Machine-learning estimates for real and hypothetical materials

ML-r2SCAN+rVV10 run on Mg₃CdO₄ [P4/mmm] finished: bulk modulus = 163 GPa